Estimated by a model fitted to DFT

| Formula | Method | Remark | Work of interfacial separation [J/m²] |
|---|---|---|---|
| P63/mmc Ti2AlN(10-10) on Im-3m Fe(100) | estimated r2SCAN+rVV10 | - | 2.87 |
| hexagonal Co (0001)/rhombohedral SrSn₂As₂ (0001) interface | estimated r2SCAN+rVV10 | - | 1.45 |
| tetragonal FePt (001)/cubic CdSe (100) interface | estimated r2SCAN+rVV10 | this method failed a lab check: work of separation | 2.16 |
| I-43m Ca4Al6O13(100) on Fm-3m KCl(100) | estimated r2SCAN+rVV10 | - | 0.63 |
| hexagonal PtSb (101̄1)/cubic InAs (100) interface | estimated r2SCAN+rVV10 | this method failed a lab check: work of separation | 1.4 |
| fcc Co (111)/c-BN (111)A interface | estimated r2SCAN+rVV10 | this method failed a lab check: work of separation | 3.77 |
| P63mc MoN(10-10) on I-42d CuInS2(110) | estimated r2SCAN+rVV10 | this method failed a lab check: work of separation | 1.82 |
| P63/mmc Ta4AlC3(0001) on Fd-3m PrMg2(111) | estimated r2SCAN+rVV10 | - | 2.94 |
| fcc Ac (100)/cubic Ir₃Ge₇ (100) interface | estimated r2SCAN+rVV10 | - | 2.64 |
| cubic Fe (100)/cubic CoSi₂ (111) interface | estimated r2SCAN+rVV10 | - | 3.85 |
| rock-salt NdTe (100)/hexagonal NbB₂ (0001) interface | estimated r2SCAN+rVV10 | - | 2.3 |
| P4/mmm MnIr(112) on C2/c Ta6S(10-1) | estimated r2SCAN+rVV10 | - | 4.15 |
| hexagonal Zn (0001)/orthorhombic InGaN₂ (010) [wurtzite (10-10)] interface | estimated r2SCAN+rVV10 | this method failed a lab check: work of separation | 1.71 |
| cubic LaSe (100)/cubic PbSe (100) interface | estimated r2SCAN+rVV10 | this method failed a lab check: work of separation | 1.13 |
| rock-salt GdSb (100)/4H SiC (0001)B interface | estimated r2SCAN+rVV10 | this method failed a lab check: work of separation | 2.4 |
| tetragonal ZrSiS (001)/tetragonal Zr₃GeO₈ (001) interface | estimated r2SCAN+rVV10 | this method failed a lab check: work of separation | 1.67 |